Machine-learning estimates, not calculations

Crystal  Symmetry  Case  Method  Remark  Result
diamond (C)  -  substitutional Be dopant complexed with a substitutional Sb dopant (Be_C–Sb_C)  ML-HSE06 hybrid DFT  -  complex binding energy ((Be_C–Sb_C)^+1 formed from Be_C^0 + Sb_C^+1, > 0 is attractive) 4.53 eV
ZrO2  P21/c  Mg migration by the interstitial mechanism, monoclinic, charge 0  ML-r2SCAN meta-GGA  -  migration barrier 2.24 eV
alpha-quartz GeO2  P3121  Ge-site Sn complexed with Ge-site Zn (Sn_Ge–Zn_Ge)  ML-HSE06 hybrid DFT  -  complex binding energy ((Sn_Ge–Zn_Ge)^0 formed from Sn_Ge^0 + Zn_Ge^0, > 0 is attractive) 0.34 eV
monoclinic ZrHfO4  Pc  O-site Se complexed with Zr-site Zn (Se_O–Zn_Zr), ordered alloy phase  surrogate HSE06 hybrid DFT  -  complex binding energy (neutral pair from neutral constituents, > 0 is attractive) 3.5 eV
monoclinic HfO2  P21/c  La on Hf's site next to interstitial Mn  estimated HSE06 hybrid DFT  -  complex binding energy ((La_Hf–Mn_i)^+4 formed from La_Hf^0 + Mn_i^+4, > 0 is attractive) 1.11 eV
orthorhombic NiSi  -  Mn–vacancy pair moving on the Si sublattice  ML-predicted r2SCAN meta-GGA  -  migration barrier 1.74 eV
β-Ga2O3  C2/m  In on Ga's site next to interstitial Li  surrogate HSE06 hybrid DFT  -  complex binding energy ((In_Ga–Li_i)^+1 formed from In_Ga^0 + Li_i^+1, > 0 is attractive) 0.03 eV
hexagonal GaN  -  Ga-site Mg complexed with Ga-site Ta (Mg_Ga–Ta_Ga)  ML-predicted HSE06 hybrid DFT  shallow levels aren't counted  donor level (+1/0) above E_v 2.95 eV
zinc-blende GaP  -  Y–vacancy pair moving on the Ga sublattice, q = -3  ML-HSE06 hybrid DFT  -  migration barrier 2.33 eV
2H-WSe2  -  W-site Al complexed with W-site Ga (Al_W–Ga_W)  ML-HSE06 hybrid DFT  shallow levels aren't counted  triple acceptor level (-2/-3) above E_v 1.12 eV
zinc-blende BAs  -  Br_i migration, q = +3  estimated r2SCAN meta-GGA  -  migration barrier 2.34 eV
bixbyite In2O3  Ia-3  In-site vacancy complexed with an O interstitial (V_In–O_i)  ML-estimated HSE06 hybrid DFT  -  complex binding energy ((V_In–O_i)^+2 formed from V_In^+1 + O_i^+1, > 0 is attractive) 1.84 eV
zinc-blende ZnTe  -  Sn_i migration, q = +2  ML-predicted r2SCAN meta-GGA  -  migration barrier 1.03 eV
monoclinic ZnGaInO4  P2/m  Zn-site Na complexed with an O interstitial (Na_Zn–O_i), ordered alloy phase  ML-HSE06 hybrid DFT  -  complex binding energy ((Na_Zn–O_i)^-1 formed from Na_Zn^-1 + O_i^0, > 0 is attractive) 0.32 eV
zinc-blende ZnS  -  Zn-site Ta complexed with Zn-site Ti (Ta_Zn–Ti_Zn)  surrogate HSE06 hybrid DFT  shallow levels aren't counted  donor level (+1/0) below E_c 0.61 eV
h-BN  P63/mmc  N-site Cl complexed with the Co interstitial (Cl_N–Co_i)  surrogate HSE06 hybrid DFT  shallow levels aren't counted  acceptor level (0/-1) above E_v 4.52 eV